Ca8Si3NiAg6 [Immm] by ML-r²SCAN -> spectral reflectance R(λ) at 650 nm 55.7 %
Ra6Sb2ON [Fm-3m] by ML-r2SCAN+rVV10 -> spectral reflectance R(λ) at 650 nm 23.8 %
Sc3Zn2Sb (scandium zinc antimonide) [I-4c2] by ML-r²SCAN -> spectral reflectance R(λ) at 650 nm 49.0 %
Ca4Ni2Tl5 intermetallic [P2/m] by ML-r²SCAN -> spectral reflectance R(λ) at 650 nm 66.6 %
Sr2Ru4AlBi3 [P-4m2] by ML-r²SCAN -> spectral reflectance R(λ) at 650 nm 52.7 %
Ta2RuC (tantalum ruthenium carbide) [Cmcm] by ML-r²SCAN -> spectral reflectance R(λ) at 650 nm 55.9 %
ScRhPdAu intermetallic [I-4m2] by ML-r²SCAN -> spectral reflectance R(λ) at 650 nm 54.6 %
In3Ru7Si4 (indium ruthenium silicide) [C2/m] by ML-r²SCAN -> spectral reflectance R(λ) at 650 nm 51.7 %